Neural-network predictions for materials that may not exist (not calculations)

According to ML-r2SCAN+rVV10, amorphous Ge39In6Bi55 (remark: a learned potential made the glass) has an E_form of 0.14 eV atom⁻¹. According to ML-r2SCAN+rVV10, Ga17Sb61Se22 glass (at.%) (remark: a learned potential made the glass) has an E_form of -0.09 eV atom⁻¹. According to ML-r2SCAN+rVV10, Lu20C42N16H22 glass (at.%, 2.018 g/cm3) (remark: a learned potential made the glass) has an E_form of -0.59 eV atom⁻¹. At the ML-DFT-r2SCAN level, amorphous W60B31Nb9 (remark: a learned potential made the glass) shows an E_form of 0.06 eV atom⁻¹. According to ML-DFT-r2SCAN, glassy Co81Zr10Ni9 (at.%) (remark: a learned potential made the glass) has an E_form of 0.02 eV atom⁻¹. According to ML-r2SCAN+rVV10, Te0.82Hf0.13Zr0.05O1.381N0.413 glass (remark: a learned potential made the glass) has an E_form of -1.34 eV atom⁻¹. According to ML-r2SCAN+rVV10, a-Zr0.62La0.23Nb0.09P0.06Ox (remark: a learned potential made the glass) has an E_form of -3.57 eV atom⁻¹. At the ML-r2SCAN+rVV10 level, Zr0.67B0.19Si0.14O1.033N0.581 glass (remark: a learned potential made the glass) shows an E_form of -2.62 eV atom⁻¹. At the ML-DFT-r2SCAN level, glassy Y58Ni36B6 (at.%) (remark: a learned potential made the glass) shows an E_form of -0.18 eV atom⁻¹. According to ML-r2SCAN+rVV10, (HfO2)0.53(GeO2)0.47 glass (remark: a learned potential made the glass) has an E_form of -2.76 eV atom⁻¹. At the ML-DFT-r2SCAN level, amorphous Co63Fe25B12 (remark: a learned potential made the glass) shows an E_form of 0.05 eV atom⁻¹. According to ML-r2SCAN+rVV10, amorphous As60Ni14Te26 (remark: a learned potential made the glass) has an E_form of 0.02 eV atom⁻¹.